Approximate values: calculated results with some random noise added.

The energy relative to the main interface site (in place of N, in the fourth atomic layer of GaN) obtained with approximate HSE06 for O replacing N at the interface between AlN and the GaN(0001) substrate (2.85×10¹⁴ per cm²) is about 0.02 eV.
Method: approximate r²SCAN; property: energy relative to the main interface site (in place of Ge, in the first atomic layer of Ge); structure: phosphorus replacing germanium or silicon at the interface of Si0.5Ge0.5 grown on (001)-oriented germanium (1.55×10¹⁴ per cm²) (remark: the alloy is an ordered stand-in); value: 0.1 eV.
Using approximate r²SCAN, we find that the energy relative to the main interface site (in place of Si, in the interior of Si) for nitrogen substituted for germanium or silicon at the interface of Ge grown on Si(110) (1.59×10¹⁴ per cm²) (remark: another sort of site lies lower) is about 0.16 eV.
The short answer is that the approximate HSE06 energy relative to the main interface site (in place of N, in the interior of GaN) for Te replacing N at the interface between AlN and the GaN(0001) substrate (2.85×10¹⁴ per cm²) is about 0.04 eV.
Result for Bi in place of Ge at the interface of GaAs on Ge(001) (1.55×10¹⁴ per cm²), approximate r²SCAN level, energy relative to the main interface site (in place of Ge, in the third atomic layer of Ge): about 0.11 eV.
